Machine-learning estimates for real and hypothetical materials:

| formula | space group | method | result |
|---|---|---|---|
| Mg9Co2B4Rh8 | #99 | ML-r2SCAN | reflection dip wavelength λ_dip 484 nm |
| LiZrIrSn | F-43m | ML-HSE06 | predicted E_g (with SOC) 2.0 eV |